Properties predicted by machine learning for known or invented materials:

Na3Cu3O4 (C2/m)
functional: ML-r2SCAN+U
B_0: 72 GPa

amorphous Si32Se68
functional: ML-r2SCAN+D3
remark: a learned potential made the glass
ΔE_f: -0.38 eV per atom